Neural-network predictions for materials that may not exist (not first-principles results):

ML-hybrid DFT (HSE06) gives tetragonal AcClZr₂O₈ [#82] an estimated band gap of 4.68 eV.
ML-hybrid DFT (HSE06) predicts that monoclinic LiRb₂US₄ [#10] has an estimated band gap of 2.35 eV.
ML-hybrid DFT (HSE06) gives orthorhombic MnCr₂O₈ [#58] an estimated band gap of 2.78 eV.
ML-hybrid DFT (HSE06) predicts that monoclinic BaLaZrN₃ [#11] has an estimated band gap of 1.46 eV.
ML-hybrid DFT (HSE06) gives trigonal Sc₄InN₅ [#156] an estimated band gap of 0.94 eV.
ML-hybrid DFT (HSE06) gives Lu2ZnO4 [Pmn21] an estimated band gap of 4.16 eV.
ML-GW (G0W0@HSE06) predicts that orthorhombic Ag₂BeSnSe₃S [#22] has an estimated band gap of 1.54 eV.
ML-GW (G0W0@r²SCAN) gives monoclinic BaDy₂Sb₂O₇ [#8] (remark: 4f levels left out) an estimated band gap of 3.89 eV.